Machine-learning estimates, not calculations

[ML-estimated HSE06] rutile GeO2, Se at an O site next to a Cl_i interstitial: equilibrium binding energy at the valence band's top = -0.7 eV
[estimated HSE06] B1 MgO, nearest-neighbor pair of Zn at a Mg site and Fe at a Mg site: fixed-charge binding energy (q = +1) = 0.14 eV
[ML-HSE06] wurtzite BeO [P63mc], complex formed by a tantalum dopant on a beryllium site and a vanadium interstitial: binding energy (positive if they attract) (Ta_Be(+3) + vanadium_i(+2) → Ta_Be–vanadium_i(+5)) = -2.64 eV
[ML-HSE06] In0.5Ga0.5As, with In and Ga in alternate (001) planes (the real alloy is mostly random), nearest-neighbor pair of La in place of one Ga atom and Ag replacing an In atom: charge-conserving binding energy for Ag_In(-1) + La_Ga(0) → Ag_In–La_Ga(-1) = 0.13 eV